Machine-learning estimates, not calculations

{"compound": "Ni2Si (100) (Pnma)/CuBSe2 (110) (I-42d) interface", "method": "ML-r2SCAN+rVV10", "remark": "this method failed a lab check: work of separation", "work of separation [J/m²]": 1.47}
{"compound": "Nb (110) (Im-3m)/BaS3 (101) (P-421m) interface", "method": "ML-r2SCAN+rVV10", "remark": "this method failed a lab check: work of separation", "work of separation [J/m²]": 3.29}
{"compound": "PdGa (100) (P213)/Ru7B3 (10-10) (P63mc) interface", "method": "ML-r2SCAN+rVV10", "work of separation [J/m²]": 3.58}
{"compound": "V3B4 (112) (Immm)/PdSi (101) (Pnma) interface", "method": "ML-r2SCAN+rVV10", "work of separation [J/m²]": 2.96}